Task: estimate the ML-HSE06 result for SrGa2SiO3N2 (P212121).
Answer: ε_inf 3.42

Q: What does ML-r2SCAN give for the (011) surface of Y3Mg33Zr2FeAg4 (P1)?
A: The electron work function is 3.61 eV.

Task: estimate the ML-r2SCAN+rVV10 result for C2/m ZnV2O6(201) on P63mc ZnO(11-20) (remark: this method failed a lab check).
Answer: separation work 0.92 J/m^2

Task: estimate the ML-r2SCAN+rVV10 result for amorphous Si36N48B16 at 2.763 g/cm³ (remark: a learned potential made the glass).
Answer: energy of formation from the elements -0.87 eV per atom

Task: estimate the ML-r2SCAN result for HfTiZnC (R3m).
Answer: shear modulus 66 GPa

Q: What does ML-r2SCAN+rVV10 give for C11H11ClO3 (P21)?
A: The estimated band-gap energy is 3.54 eV.

Task: estimate the ML model of the study of adsorption in HSE06+D4 (starting from r2SCAN's structures) result for the (31-1) surface of Zr4BN2 (C2/m).
Answer: N adsorption energy (HSE06+D4) -3.12 eV

Task: estimate the ML-r2SCAN+rVV10 result for a (112) slab of Tl4TeI6 (P4/mnc).
Answer: E_surf 0.23 J/m^2

Task: estimate the ML-r2SCAN result for the (321) surface of Ti4Mn (I4/m).
Answer: electron work function 3.75 eV

Task: estimate the ML-HSE06 + spin-orbit coupling result for the Cd0.5Zn0.5Se/GaSb0.75P0.25 heterojunction, pseudomorphic on InP(001) (remark: this method failed a lab check).
Answer: conduction band discontinuity ΔEc (positive if higher in GaP0.25Sb0.75) 0.49 eV

Q: What does ML-r2SCAN+rVV10 with HSE06 band edges give for the Zr(0001)/polar orthorhombic hafnia-type ZrO2(210) interface?
A: The n-SBH is 1.08 eV.

Q: What does ML-r2SCAN give for NbAlCr3Pd5 (P4/mmm)?
A: The bulk elastic modulus is 161 GPa.

Q: What does ML-r2SCAN+rVV10 give for ErSCl (Pmmn) (remark: without LO-TO splitting)?
A: The highest phonon wavenumber at q = 0 (without LO–TO splitting) is 325 cm⁻¹.

Task: estimate the ML-RPBE result for a (110) slab of ZrRh2Be (Fm-3m).
Answer: RPBE adsorption energy of OH -1.22 eV

Q: What does ML-r2SCAN on a learned potential's paths give for v_Si migration in Zr4CuSi2Ge6 (Pca21) (path: the easiest)?
A: The migration barrier is 0.98 eV.

Q: What does ML-HSE06 on a learned potential's paths give for diffusion of interstitial zinc in MgBe6Zn5O12 (P-1) (ion charge: 2, path: the easiest)?
A: The migration barrier is 0.51 eV.

Q: What does ML-r2SCAN give for amorphous SiO2/HfO2 with a mixed-oxide dipole layer (75% Pa, 25% In) (remark: a learned potential made the glass; this method failed a lab check; the HfO2 is largely crystalline)?
A: The gate threshold voltage shift is -0.175 V.

Task: estimate the ML-r2SCAN result for potassium orthophosphate (K3PO4) (P213).
Answer: bulk elastic modulus 37.2 GPa

Q: What does ML-r2SCAN with HSE06 band edges give for ZrCr2 on AlN(000-1) (remark: this method failed a lab check)?
A: The n-SBH is 1.73 eV.

Q: What does ML-r2SCAN, with HSE06's ε∞ give for LiNbO3-type nickel titanium oxide?
A: The total (electronic + ionic) dielectric constant is 21.4.

Q: What does ML-r2SCAN+rVV10 with HSE06 band edges give for P4/nmm BiOBr(001) on Fm-3m CsH(110), fit 2?
A: The valence band discontinuity ΔEv (positive if higher in BiOBr) is -2.93 eV.

Q: What does ML-r2SCAN give for the crystalline Ti3HfC4/amorphous Al2O3 interface, with 4.5 interfacial O atoms per nm² (remark: a learned potential made the glass)?
A: The unrelaxed work of adhesion is 2.92 J/m^2.

Q: What does an ML model of a dielectric-dependent hybrid + spin-orbit coupling give for the Pb0.5Sr0.5SnO3/CaSn0.25Zr0.75O3 heterojunction, pseudomorphic on LaScO3(001) (remark: this method failed a lab check)?
A: The valence band discontinuity ΔEv (positive if higher in Sr0.5Pb0.5SnO3) is 1.02 eV.

Q: What does ML-r2SCAN give for BaRuAgP (P4/nmm)?
A: The bulk elastic modulus is 60 GPa.

Task: estimate the ML-r2SCAN with HSE06 band edges result for Cl_O in Y4Ge3O12 (P-1) (optimal growth conditions for forming the defect) (remark: further charges may be stable).
Answer: formation energy with the Fermi level at midgap 1.59 eV

Q: What does ML-HSE06 + spin-orbit coupling give for the Ge/Ge0.6875Si0.3125 heterojunction, pseudomorphic on Si0.4375Ge0.5625(001) (remark: this method failed a lab check)?
A: The conduction band discontinuity ΔEc (positive if higher in Si0.3125Ge0.6875) is -0.10 eV.

Task: estimate the ML-r2SCAN result for ScNi on CdTe(001).
Answer: interfacial energy -0.16 J/m^2

Task: estimate the ML-r2SCAN+U result for Cs4UO5 (Pm).
Answer: average linear thermal expansion coefficient at 300 K 19.6 ppm/K

Task: estimate the ML-r2SCAN+rVV10 result for the (102) surface of Mg3ZnS4 (I-42m).
Answer: E_surf 0.75 J/m^2

Q: What does ML-RPBE give for the (310) surface of Y3Zn2Si4 (C2/m)?
A: The RPBE ΔE_ads(*O) is -1.58 eV.

Task: estimate the ML-r2SCAN+rVV10 result for glassy aluminum magnesium silicon boron oxide (Si/(Al+Mg+Si+B) = 0.08, Mg/(Al+Mg+Si+B) = 0.07, B/(Al+Mg+Si+B) = 0.06) (remark: a learned potential made the glass).
Answer: mass per unit volume 3.02 g/cm³

Q: What does ML-r2SCAN+rVV10 give for Zr5Sn2Bi (I4/mcm)?
A: The ΔHf is -0.57 eV per atom.